Surrogate-model predictions

According to surrogate r²SCAN+rVV10, ScB₁₂ (110) on a PbF₂ (110) substrate (remark: this method failed a lab check: work of separation) has a work of separation of 1.4 J m⁻².

According to surrogate r²SCAN+rVV10, Cmcm BaZnOS(010) on R-3m LaCuO2(01-12) has a work of separation of 1 J m⁻².

According to surrogate r²SCAN+rVV10, YF₃ (111) on a KNdS₂ (10-11) substrate has a work of separation of 0.9 J m⁻².

At the surrogate r²SCAN+rVV10 level, InGaP₂ (001) [zincblende (100)] on a Cu₂ZnSnS₄ (100) substrate shows a work of separation of 1.3 J m⁻².

According to surrogate r²SCAN+rVV10, TiSi₂ (010) [Fddd] on a LiCoO₂ (0001) substrate (remark: this method failed a lab check: work of separation) has a work of separation of 0.7 J m⁻².

At the surrogate r²SCAN+rVV10 level, Fe (110) on top of Al-terminated Ta₂AlC (0001) (remark: this method has passed no lab check, and failed one on pairs that react) shows a work of separation of 3.7 J m⁻².

According to surrogate r²SCAN+rVV10, LaRh (010) on a Pt (111) substrate has a work of separation of 3.5 J m⁻².

According to surrogate r²SCAN+rVV10, TiAl (110) on an IrO₂ (101) substrate has a work of separation of 5.2 J m⁻².

At the surrogate r²SCAN+rVV10 level, ThRh₃ (111) on a SiO₂ (101) [I-42d] substrate (remark: this method failed a lab check: work of separation) shows a work of separation of 2.4 J m⁻².

At the surrogate r²SCAN+rVV10 level, IrGe₄ (0001) on a Sb (0001) substrate shows a work of separation of 0.9 J m⁻².

At the surrogate r²SCAN+rVV10 level, Hf₃Si₂ (100) on a fcc Co (111) substrate shows a work of separation of 3.7 J m⁻².

According to surrogate r²SCAN+rVV10, V₂C (010) on a Nb₄O₅ (100) substrate has a work of separation of 4.6 J m⁻².

At the surrogate r²SCAN+rVV10 level, Pd₇Se₄ (100) on a NbGa₃ (001) substrate shows a work of separation of 2.6 J m⁻².

According to surrogate r²SCAN+rVV10, Rb₂O (111) on a Rb₂PbCl₆ (111) substrate has a work of separation of 0.9 J m⁻².

According to surrogate r²SCAN+rVV10, TiTe₂ (0001) on a V₂B₃ (111) substrate has a work of separation of 0.8 J m⁻².

According to surrogate r²SCAN+rVV10, Cmcm ScSi(001) on I4/mcm Mo5Si3(100) has a work of separation of 3.2 J m⁻².